amorphous Al<sub>31</sub>S<sub>4</sub>Se<sub>51</sub>Te<sub>14</sub> by ML-r2SCAN (remark: a learned potential made the glass) -> static relative permittivity 11